Co₅Ga₄ intermetallic in I4/mmm, No. 139; ML-r2SCAN; elastic stiffness C66 51 GPa
PtTi2S4 in C2/m; ML-r2SCAN; elastic stiffness C66 44 GPa